According to ML-r2SCAN meta-GGA, LuSc2Ti16OsO15 (space group I4mm, tetragonal) has a predicted band gap with SOC of 0.01 eV.